Machine-learning estimates, not calculations

compound	space group	case	functional	remark	result
corundum Al2O3	-	Ga_i diffusion, q = -1	estimated r²SCAN	-	migration barrier 1.72 eV
β-Si3N4	-	Mg–Cr defect pair (Mg_Si–Cr_i)	surrogate HSE	-	association energy for neutral defects (> 0 is attractive) 6.12 eV
ZrSiO4	I41/amd	Ge–N defect pair (Ge_Zr–N_O)	ML-HSE	-	association energy for neutral defects (> 0 is attractive) 0.56 eV
ZrHfO4	Pc	Sc–vacancy defect pair (Sc_Hf–V_Hf), chemically ordered alloy	surrogate HSE	-	association energy for Fermi level at the host's own trapped hole's level (> 0 is attractive) 0.58 eV
rhombohedral AlLaO3	-	Cd–Ni defect pair (Cd_Al–Ni_i)	ML-estimated HSE	-	association energy for Fermi energy at the conduction band edge (> 0 is attractive) 0.34 eV
diamond-cubic Ge	Fd-3m	C–Sb defect pair (C_Ge–Sb_Ge)	ML-predicted HSE	shallow levels aren't counted	Ec − ε(0/-) 0.08 eV
ZnGaInO4	P2/m	Cd–Li defect pair (Cd_In–Li_Zn), chemically ordered alloy	ML-HSE	-	association energy for neutral defects (> 0 is attractive) 0.23 eV
β-Ga2O3	C2/m	C–H defect pair (C_Ga–H_i)	ML-estimated HSE	shallow levels aren't counted	ε(2+/0) − Ev 3.67 eV
zircon-type HfSiO4	-	Ti–Zr defect pair (Ti_Hf–Zr_Hf)	ML-HSE	shallow levels aren't counted	ε(+/0) − Ev 0.07 eV
SrTiO3	I4/mcm	Ga migration by the interstitial mechanism, tetragonal, charge +1	estimated HSE	-	migration barrier 0.94 eV
hexagonal La2O3	P-3m1	interstitial C next to interstitial F	ML-predicted HSE	-	association energy for (C_i–F_i)• from C_i•• + F_i′ (> 0 is attractive) 0.87 eV
In2O3	Ia-3	N migration by the interstitial mechanism, bixbyite, charge -1	ML-HSE	-	migration barrier 1.88 eV
sinoite (Si2N2O)	-	S–vacancy defect pair (S_N–V_Si)	ML-estimated HSE	-	association energy for Fermi energy at mid-gap (> 0 is attractive) 4.17 eV
zinc-blende GaSb	-	vacancy-assisted diffusion of substitutional Nb on Ga sites, q = +1	ML-estimated r²SCAN	-	migration barrier 1.75 eV
alpha-quartz GeO2	-	Li–Ti defect pair (Li_Ge–Ti_Ge)	ML-estimated HSE	shallow levels aren't counted	ε(-/2-) − Ev 3.22 eV
garnet Al5Y3O12	-	As_i diffusion, q = +3	surrogate r²SCAN	-	migration barrier 1.23 eV